The following values are all machine-learning estimates of the named functional's results, rather than calculations or measurements. Some random noise has been added.

Question: For Ta (110) on NaCl (001) with hydrogen at a coverage of 0.85 ML between them (remark: this method failed a lab check: a work of adhesion's change between two substrates), what is the interfacial work of separation in ML-predicted r2SCAN+rVV10? Answer: 0.3 J/m^2.
The ML-predicted r2SCAN+rVV10 data give the relaxed separation work (lower of the values for leaving the impurity on the film or on the substrate) for the Al₃Sc (111)/Al-terminated Ta₂AlC (0001) boundary decorated with fluorine at an areal density of 2.8 nm^-2 (remark: this method has passed no lab check, and failed one on pairs that react) as 1.8 J/m^2.
Question: For the Pt (111)-on-InTaO₄ (-111) interface carrying boron at a dose of 3.5e14 cm^-2 (remark: this method failed a lab check: a work of adhesion's change between two substrates), what is the work of separation after relaxation in ML-predicted r2SCAN+rVV10? Answer: about 1.49 J/m^2.
Estimated work of separation for CdF₂ (111) covered first with 7.2 atoms of boron per square nanometre and then with Pd (001) (remark: this method failed a lab check: a work of adhesion's change between two substrates) (ML-predicted r2SCAN+rVV10): 0.69 J/m^2.
The ML-predicted r2SCAN+rVV10 data give the interfacial work of separation (both surfaces relaxed, impurity retained by the one that binds it more strongly) for the Nb (110)-on-polar orthorhombic hafnia-structured ZrO₂ (100) interface carrying phosphorus at a dose of 3.9e14 cm^-2 (remark: this method failed a lab check: a work of adhesion's change between two substrates) as 2.03 J/m^2.
The relaxed work of separation that ML-predicted r2SCAN+rVV10 assigns to the Pt (111)/PdCoO₂ (01-12) boundary decorated with oxygen at 5.8 atoms per nm² (remark: this method has passed no lab check, and failed one on pairs that react) is about 1.6 J/m^2.
The ML-predicted r2SCAN+rVV10 work of adhesion (energy per area to part the interface into relaxed surfaces, leaving the impurity where the energy is lower) for Ga-terminated Ti₂GaC (0001) coated with Ru (0001), with a sheet density of 8.8e14 hydrogen atoms per cm² at the boundary (remark: this method has passed no lab check, and failed one on pairs that react) is about 3.2 J/m^2.
Here the relaxed interfacial work of separation for Cu (111) on B-terminated ZrB₂ (0001) with 2/3 ML of fluorine where the two meet (remark: this method has passed no lab check, and failed one on pairs that react) is given by ML-predicted r2SCAN+rVV10 as about 0.8 J/m^2.
The entry for the Pt (001)-on-Re-terminated ReB₂ (0001) interface carrying 6.9e14 atoms/cm² of carbon (remark: this method has passed no lab check, and failed one on pairs that react) records the ML-predicted r2SCAN+rVV10 impurity-modified work of separation as 4.38 J/m^2.
The ML-predicted r2SCAN data give the separation energy per unit area (after relaxation, impurity kept on the side that minimizes the energy) for the Ir (111)/GaN (10-10) stack with an amount of titanium equivalent to 0.69 ML between the layers (remark: not checked against measurements) as 3.1 J/m^2.
With the ML-predicted r2SCAN functional, the relaxed work of separation for the W (110)/Si-terminated Ti₃SiC₂ (0001) boundary decorated with 12.3 atoms/nm² of chromium (remark: not checked against measurements) works out to 4.7 J/m^2.
Question: For an interface holding 7.8e14 phosphorus atoms per square centimetre between Sn (100) and VC (001) (remark: not checked against measurements), what is the relaxed separation work (lower of the values for leaving the impurity on the film or on the substrate) in ML-predicted r2SCAN? Answer: 0.18 J/m^2.
In this work, the work of separation (relaxed separated slabs minus the joined interface, per unit area, with the impurity on its preferred side) for Pt (111)/MgO (110) with an amount of fluorine equivalent to 0.85 ML between film and substrate (remark: this method failed a lab check: a work of adhesion's change between two substrates) at the ML-predicted r2SCAN+rVV10 level is 1.72 J/m^2.
As for Au (001) in contact with V-terminated VB₂ (0001) across an interface containing magnesium at a coverage of 0.82 ML (remark: not checked against measurements), the relaxed film-substrate work of separation with ML-predicted r2SCAN comes out at about 2.5 J/m^2.
If you need the interfacial work of separation for a film of Sb (0001) on Ta-terminated Ta₂N (10-11) with 1.11 ML of nitrogen at the interface (remark: not checked against measurements), ML-predicted r2SCAN gives about 0.4 J/m^2.
